Estimates, from a fitted model

# ML-estimated polycrystalline Young's modulus [GPa]; ML-estimated bulk modulus B [GPa]; ML-estimated Debye temperature Θ_D [K]; ML-estimated shear modulus G [GPa]; ML-estimated atomic volume [Å³ per atom]
Ti0.12Nb0.88C is 500, 293, 804, 210, 11.0
Eu2Hf2O7 is 240, 180, 437, 93, 13.3
Ag5SbO4 is 40, 53, 174, 14.8, 15.4
Ni2Tm2Sb is 110, 98, 245, 38.5, 19.3
Sr3Ga5 is 68, 44.2, 272, 28.1, 26
CsN1.5C8.5 is 43, 30.4, 296, 17.5, 15.3
NbNaMo is 80, 73, 261, 31.2, 20
Ti0.65Nb0.033Ta0.077V0.24C is 460, 256, 823, 195, 10.2
CuSbSeO is 79, 79, 267, 32.2, 16.9
Sc0.85Tm0.15B2 is 420, 194, 919, 181, 10.3
YMn0.07Fe1.93Si2 is 180, 131, 450, 69, 15.3
NbGe is 230, 171, 417, 90, 16.6
Fe13Pd126 is 160, 189, 286, 58, 14.5
Au0.6Pt0.4 is 120, 215, 201, 45.2, 16.1
Ga2P2PtO2F8 is 34, 22.7, 233, 13.9, 15.3
ZnNiSb0.3As0.7 is 110, 106, 285, 39.3, 15.5
Cu2AlF is 100, 103, 329, 38.9, 12.2
C0.96Hf0.08Zr0.92 is 400, 224, 684, 169, 13.2
Ti2V3K4N (space group Fm-3m) is 32, 26.0, 220, 12.5, 27
orthorhombic IrInCa4O8 (space group Cmmm) is 140, 131, 432, 54, 12.8
AlFe2C is 240, 180, 553, 96, 10.5
Ti0.9V0.1 is 100, 105, 330, 38.4, 17.2
EuCo1.22Fe0.78As2 is 100, 46.1, 253, 41.7, 17.8
YNi4.15Ga0.85 is 170, 144, 381, 62, 14.1